monoclinic Mg2Ge2As3P (C2), point defect Al_Mg, defect formation energy minimized over growth conditions by ML-r2SCAN with HSE06 band edges (remark: further charges may be stable) => formation energy ΔE_f with the Fermi level at the center of the bandgap 0.58 eV